Estimates for ideal, clean interfaces

Crystal, Theory, Remark, W_sep [J/m^2]
cubic cesium hexachlorostannate (100) on cubic potassium chloride (100), ML-r2SCAN+rVV10, -, 0.16
hexagonal zinc (0001) on cubic gallium phosphide (100), ML-r2SCAN+rVV10, this method failed a lab check: work of separation, 1.14
P63/mmc RhTe(10-10) on Fm-3m NaI(110), ML-r2SCAN+rVV10, this method failed a lab check: work of separation, 0.22
hexagonal Pd2Ge (11-21) on hexagonal titanium (0001), ML-r2SCAN+rVV10, -, 4.07